Estimated by a model fitted to DFT

[ML-predicted r²SCAN+rVV10] ThTe(110) grown on NbAs(103): work of interfacial separation = 1.9 J/m²
[ML-predicted r²SCAN+rVV10] lithiophosphate-type Li₃PO₄(010)/Ce(111) interface (remark: this method failed a lab check: a work of adhesion's change between two substrates): work of separation (WoS) = 0.8 J/m²
[ML-predicted r²SCAN+rVV10] P-62m Pt2Ge(10-10) on C2/c Cu6Sn5(001): work of interfacial separation = 2.6 J/m²
[ML-predicted r²SCAN+rVV10] ilmenite-type ZnTiO₃(10−14)/Al(111) interface (remark: this method failed a lab check: a work of adhesion's change between two substrates): work of separation (WoS) = 1.3 J/m²
[ML-predicted r²SCAN+rVV10] ScPt(111) grown on SrPd₅(11-21): work of interfacial separation = 3.1 J/m²
[ML-predicted r²SCAN+rVV10] TaB₂(10-11) grown on BaAgSb(11-20) (remark: this method failed a lab check: work of separation): work of interfacial separation = 1.4 J/m²
[ML-predicted r²SCAN+rVV10] Pm-3m Ni3Si(110) on Pmmn Cu3Ge(100): work of interfacial separation = 3.6 J/m²
[ML-predicted r²SCAN+rVV10] ZrB₂(10-11) grown on NdPt₂(110): work of interfacial separation = 3.4 J/m²
[ML-predicted r²SCAN+rVV10] MoSi₂(101) grown on Mo₂C(101): work of interfacial separation = 4 J/m²
[ML-predicted r²SCAN+rVV10] Fm-3m Au(100) on Pm-3m Ti3AlC(111): work of interfacial separation = 4 J/m²
[ML-predicted r²SCAN+rVV10] Pm-3m ScPt(111) on Pm-3m MgAu(111): work of interfacial separation = 3 J/m²
[ML-predicted r²SCAN+rVV10] Ru(10-10) grown on CuCl(110) (remark: this method failed a lab check: work of separation): work of interfacial separation = 1.9 J/m²
[ML-predicted r²SCAN+rVV10] ScS(100) grown on LaSeF(10-10) (remark: this method failed a lab check: work of separation): work of interfacial separation = 0.7 J/m²
[ML-predicted r²SCAN+rVV10] SrMg(110) grown on YAg(100): work of interfacial separation = 1.7 J/m²
[ML-predicted r²SCAN+rVV10] Fm-3m Cs2TeBr6(100) on I-4 Cu2ZnSnS4(100): work of interfacial separation = 0.2 J/m²
[ML-predicted r²SCAN+rVV10] PdCoO₂(01-12) grown on GaAs(110) (remark: this method failed a lab check: work of separation): work of interfacial separation = 0.9 J/m²
[ML-predicted r²SCAN+rVV10] Cmcm YGe(001) on P63/mmc Ho(10-11): work of interfacial separation = 2.2 J/m²
[ML-predicted r²SCAN+rVV10] TaC(100) grown on PtGe₂(101): work of interfacial separation = 2 J/m²
[ML-predicted r²SCAN+rVV10] IrSi(010) grown on TiAl(001): work of interfacial separation = 5 J/m²
[ML-predicted r²SCAN+rVV10] BaHBr(001) grown on BaTiF₆(10-10): work of interfacial separation = 0.3 J/m²
[ML-predicted r²SCAN+rVV10] Mo₂N(001) grown on HoMg(100): work of interfacial separation = 3 J/m²
[ML-predicted r²SCAN+rVV10] P4/nmm AgLaOS(001) on Pna21 BiInO3(110): work of interfacial separation = 0.8 J/m²
[ML-predicted r²SCAN+rVV10] ZrTe(10-10) grown on Gd₃NbO₇(010) (remark: this method failed a lab check: work of separation): work of interfacial separation = 0.8 J/m²
[ML-predicted r²SCAN+rVV10] ZrO₂(210) (polar orthorhombic hafnia type)/La(001) interface (remark: this method failed a lab check: a work of adhesion's change between two substrates): work of separation (WoS) = 1.7 J/m²